Learned estimates of DFT results (not calculations).

[ML-DFT (r2SCAN)] LaCo2Ni (R3m): estimated energy band gap = 0.00 eV
[ML-hybrid DFT (HSE06)] H₈Mo₃O₁₂Pd (#2): estimated energy band gap = 3.10 eV
[ML-r2SCAN+rVV10] a-SnO₂–MgO (60 mol% SnO₂, 40 mol% MgO) (remark: a learned potential made the glass): modulus of elasticity in tension = 131 GPa
[ML-hybrid DFT (HSE06)] Ba₂N₃Ta (#64), P_Ta defect (remark: further charges may be stable): (0/+) charge transition level above the VBM = 0.77 eV
[ML-DFT (r2SCAN)] Ag₈₆B₁₄ metallic glass (at.%, mass density 2.267 g cm⁻³) (remark: a learned potential made the glass): static dielectric constant = 18.0
[ML-DFT (r2SCAN)] SiSnZn (#62): electron-phonon resistivity at 300 K = 31.3 micro-ohm cm
[ML-DFT (r2SCAN)] Cu₂Fe₃Ni₆Pt (#160): ωp = 5.60 eV
[ML-DFT (r2SCAN)] (301)-oriented Co₅Mn₄ surface (#139): surface energy per unit area = 2.16 J/m²